## KNdZnTe₃ (space group P2₁, #4), evaluated at temperature T = 300 K
ML-r²SCAN+rVV10 results
median mean free path of heat carriers: 16.2 nm